Crystal  Functional  Remark  Separation work [J m⁻²]
Cu3Au(111) on NbB(111) (CrB structure)  ML-r2SCAN+rVV10  this method failed a lab check  3.36
Ag (111) deposited on rock salt-structured VC (110)  ML-r2SCAN+rVV10  this method failed a lab check  2.44
Al3Sc (111) deposited on anti-CdI2-structured Nb2C (01−11)  ML-r2SCAN+rVV10  this method failed a lab check  3.05
Na(110) on B-ended NbB2(0001) (aluminium diboride structure)  ML-r2SCAN+rVV10  this method failed a lab check  2.08
Os(0001) on WB(112) (α-MoB structure)  ML-r2SCAN+rVV10  this method failed a lab check  5.07
Nb(110) on TaC(001) (rock salt structure)  ML-r2SCAN+rVV10  this method failed a lab check  3.67
Pd(001) on KCl(110) (rock salt structure)  ML-r2SCAN+rVV10  this method failed a lab check  0.66
Co (0001) deposited on Sn-ended orthorhombic perovskite-structured CaSnO3 (010)  ML-r2SCAN+rVV10  this method failed a lab check  2.09
Pd (001) deposited on Ca-ended orthorhombic perovskite-structured CaSnO3 (010)  ML-r2SCAN+rVV10  this method failed a lab check  1.22
Os (0001) deposited on orthorhombic perovskite-structured LaGaO3 (010)  ML-r2SCAN+rVV10  this method failed a lab check  2.32
TiAl(101) on N-ended Ta2N(0001) (ε-Fe2N structure)  ML-r2SCAN+rVV10  this method failed a lab check  4.03
Ce(001) on Si3N4(10−10) (β-silicon nitride structure)  ML-r2SCAN+rVV10  this method failed a lab check  3.31
Mo (110) deposited on ZrO2 (210) (polar orthorhombic hafnia type)  ML-r2SCAN+rVV10  this method failed a lab check  1.69
Mo (110) deposited on TiSi2 (010) (C54 type)  ML-r2SCAN+rVV10  this method failed a lab check  4.31
La (111) deposited on ruthenium diboride-structured OsB2 (110)  ML-r2SCAN+rVV10  this method failed a lab check  3.59
Pt3Sn (111) deposited on GeO2 (0001) (quartz type)  ML-r2SCAN+rVV10  this method failed a lab check  0.40
Os (0001) deposited on orthorhombic perovskite-structured LaScO3 (100)  ML-r2SCAN+rVV10  this method failed a lab check  1.70
Ga (010) deposited on α-MoB-structured MoB (112)  ML-r2SCAN+rVV10  this method failed a lab check  2.65
Nb (110) deposited on Ta-ended 211 MAX-structured Ta2AlC (0001)  ML-r2SCAN+rVV10  this method failed a lab check  5.00
AgMg (110) deposited on Al2O3 (01−12) (corundum type)  ML-r2SCAN+rVV10  this method failed a lab check  1.25
Zr (0001) deposited on Ti-ended 312 MAX-structured Ti3AlC2 (0001)  ML-r2SCAN+rVV10  this method failed a lab check  3.90
W(110) on V-ended VB2(0001) (aluminium diboride structure)  ML-r2SCAN+rVV10  this method failed a lab check  6.18
Y (0001) deposited on SiC (11−20) (4H type)  ML-r2SCAN+rVV10  this method failed a lab check  3.42
Ga(010) on YTaO4(−111) (M′-fergusonite structure)  ML-r2SCAN+rVV10  this method failed a lab check  0.69